Surrogate-model predictions:

Formula & Space group & Case & Method & Remark & Result \\
\hline
ScAs on β-Ga2O3(010) & - & - & ML-r2SCAN with HSE06 band edges & this method failed a lab check & Schottky barrier to the conduction band 0.2 eV \\
ClOPt & P$\bar{3}$m1, trigonal & - & ML-r2SCAN+rVV10 & - & r2SCAN-BTE orientationally averaged lattice thermal conductivity at room temperature in the isotopically pure limit 25 W/(m K) \\
Be$_{2}$Ho$_{2}$O$_{5}$ & Pna2$_{1}$, orthorhombic & - & ML-hybrid DFT (HSE06) & 4f levels left out & estimated band gap 6.4 eV \\
DyMgPd & P-62m & - & ML-DFT (r2SCAN) & - & shear modulus of elasticity 20 GPa \\
Tm3B5O12 & Pmna & B vacancy, in the growth that favours it most & ML-r2SCAN with HSE06 band edges & further charges may be stable & E$_{form}$ (E$_{F}$ at midgap) 0.9 eV \\
Al4SiC2 & P21/c & (10-4) surface & an ML model of the study of adsorption in HSE06+D4 (starting from r2SCAN's structures) & - & S adsorption energy (HSE06+D4) -2.3 eV \\
Au$_{8}$Ba$_{13}$Ca$_{7}$P$_{3}$Sb$_{7}$ & F$\bar{4}$3m, cubic & - & ML-r2SCAN+rVV10 & - & hole eff. mass 1.8 m₀ \\
GaSiS3 & P-31m & N on S's site, in the growth that favours it most & ML-r2SCAN+rVV10 with HSE06 band edges & further charges may be stable & E$_{form}$ (E$_{F}$ at midgap) 2.4 eV \\